Q: What does an ML model of a dielectric-dependent hybrid with spin–orbit coupling give for the β-Al0.5In0.25Ga1.25O3/β-AlIn0.5Ga0.5O3 heterojunction, pseudomorphic on β-Ga2O3(010) (remark: this method failed a lab check)?
A: The electron barrier from the first layer into the second is -0.19 eV.

Task: estimate the ML model of a dielectric-dependent hybrid with spin–orbit coupling result for the K0.5Na0.5NbO3/NaNbO3 heterojunction, pseudomorphic on Ba0.5Pb0.5Hf0.75Sn0.25O3(001) (remark: this method failed a lab check).
Answer: electron barrier from the first layer into the second 0.06 eV

Task: estimate the ML model of a dielectric-dependent hybrid with spin–orbit coupling result for the SrHfO3/BaTi0.75Ge0.25O3 heterojunction, pseudomorphic on BiSc0.25Lu0.75O3(001) (remark: this method failed a lab check).
Answer: electron barrier from the first layer into the second -2.54 eV

Q: What does an ML model of a dielectric-dependent hybrid with spin–orbit coupling give for the LaScO3/Ba0.5Ca0.5SnO3 heterojunction, pseudomorphic on PrScO3(001) (remark: this method failed a lab check)?
A: The electron barrier from the first layer into the second is -2.91 eV.